Estimates, from a fitted model

# ML-estimated Debye temperature θ_D [K]; ML-estimated Young's modulus [gigapascals]; ML-estimated volume modulus [gigapascals]; ML-estimated highest zone-center phonon frequency [THz]
Sn0.08Nb0.92: 264 123 173 7.09
CaSnP: 276 70 47.5 9.79
BaNi1.84As1.4P0.6: 259 87 68 9.06
ScFe2Sn: 394 169 121 8.14
Rh2PbS4: 267 101 88 11.3
TmGa2Pd5: 287 154 143 7.21
Ni2Mo3O0.78N0.22: 478 315 303 15.6
ErPRh: 271 166 146 10.2
Fe3Se7: 386 177 99 9.44
CaCo1.116Rh0.744As2: 268 117 74 8.40
Na3NiSi2ClO6: 446 73 64 32.6
Fe2.92Ge0.918Ga0.102Te2: 215 61 45.0 8.91
Ti1.15Mn1.85 [P63/mmc, No. 194]: 456 194 128 10.0
calcium triphosphide (CaP3): 366 78 53 14.5
EuGa2Si: 275 91 54 9.82
Sc4Si9Ir13: 364 289 239 13.6